Q: What does ML-r2SCAN+rVV10 give for amorphous Si0.49Al0.28B0.18Zr0.05OxNy (N/(N+O) = 0.6) (remark: a learned potential made the glass)?
A: The modulus of elasticity is 169 GPa.

Q: What does ML-r2SCAN meta-GGA give for Au2CuS in P4/nmm, No. 129?
A: The predicted band gap is 0.00 eV.

Task: estimate the ML-r2SCAN meta-GGA result for Ge7InAl4 in P-1, No. 2.
Answer: free-carrier plasma frequency 2.81 eV

Task: estimate the ML-r2SCAN+rVV10 result for a tetragonal AgInSe2(110)/TiO2(101) [I41/amd] stack, lattice match 3 (remark: this method failed a lab check).
Answer: ideal work of separation 0.47 J m⁻²

Task: estimate the ML-r2SCAN meta-GGA result for amorphous Ge37S34Se29 (remark: a learned potential made the glass).
Answer: εs 9.0

Task: estimate the ML-r2SCAN meta-GGA result for a (100) slab of Fe2Nb3Ba6AsO18 in Pmm2, No. 25 (from the bulk band edges).
Answer: ionisation energy 4.47 eV

Q: What does ML-r2SCAN meta-GGA give for K3Pt3As2 in Ama2?
A: The shear modulus G is 19.7 GPa.

Task: estimate the ML-r2SCAN+rVV10 result for Sn4SrNaBa10P13 in Imm2, No. 44.
Answer: electron band mass 0.61 m0

Task: estimate the ML-r2SCAN meta-GGA result for RbNi15Ca16N32 in I4/m.
Answer: bulk elastic modulus 113 GPa

Q: What does ML-HSE06 hybrid DFT give for Ti2O(AsO4)2·H2O in P21, No. 4?
A: The predicted band gap is 4.76 eV.

Q: What does ML-r2SCAN+rVV10 give for a cubic C(111)/wurtz-stannite Cu2HgSiSe4(010) stack (remark: this method failed a lab check)?
A: The ideal work of separation is 1.70 J m⁻².

Task: estimate the ML-r2SCAN meta-GGA result for the Gd3Si5/GaAs(110) interface.
Answer: interface energy per unit area -0.19 J m⁻²

Task: estimate the ML-r2SCAN meta-GGA result for LiK2Te4 in C2/m, No. 12.
Answer: enthalpy of formation -0.82 eV/atom

Task: estimate the ML-r2SCAN meta-GGA result for Pt3Ag5Cl6F14 in C2/m, No. 12.
Answer: enthalpy of formation -1.23 eV/atom

Q: What does ML-r2SCAN meta-GGA give for Gd8PbO13 in P21/m, No. 11?
A: The enthalpy of formation is -3.48 eV/atom.

Q: What does ML-r2SCAN and r2SCAN+rVV10 give for Bi3SbPbS7 in P-1, No. 2?
A: The static k value is 55.4.

Task: estimate the ML-r2SCAN meta-GGA result for amorphous SiO2-Al2O3-P2O5 (31.3 mol% Al2O3 and 2 mol% P2O5, balance SiO2) (remark: a learned potential made the glass).
Answer: εs 5.39

Q: What does ML-r2SCAN meta-GGA give for a (021) slab of CuSrO2 in Cmcm, No. 63 (from the bulk band edges)?
A: The ionisation energy is 3.54 eV.

Task: estimate the ML-r2SCAN meta-GGA result for the Ru2Si/ZnO(10-10) interface.
Answer: interface energy per unit area 1.43 J m⁻²

Q: What does ML-r2SCAN meta-GGA give for Ca3SiAs4 in Pnma, No. 62?
A: The electron band mass is 0.79 m0.

Task: estimate the ML-r2SCAN+U result for Sr7P4S12 in P21/c, No. 14.
Answer: bulk elastic modulus 38.7 GPa

Q: What does ML-r2SCAN meta-GGA give for Nb8Zn3Ge6Mo3O46 in Cc, No. 9?
A: The shear modulus G is 64 GPa.

Q: What does ML-r2SCAN meta-GGA give for amorphous Ga2O3-SiO2-WO3-ZnO (30.8 mol% WO3, 18.3 mol% Ga2O3 and 16.6 mol% ZnO, balance SiO2) (remark: a learned potential made the glass)?
A: The εs is 7.48.

Q: What does ML-r2SCAN+rVV10 with HSE06 band edges give for I-42m Cu2CdSnS4(001) on F-43m BN(110)?
A: The VBO (Cu2CdSnS4 relative to BN) is 2.85 eV.